Output of a DFT surrogate for possibly hypothetical materials (not simulated directly):

Crystal & Symmetry & Functional & Remark & Estimated E_gap [eV] \\
\hline
Sr2PrSbO6 & Fm-3m & ML-r2SCAN & 4f levels left out & 4.37 \\
KNaS8Si2Sr8 & Cmcm & ML-r2SCAN & - & 1.08 \\
Ba3Pd4 & R-3 & ML-r2SCAN+rVV10 & - & 0.00 \\
K4O6Os & R-3c & ML-r2SCAN & - & 1.85 \\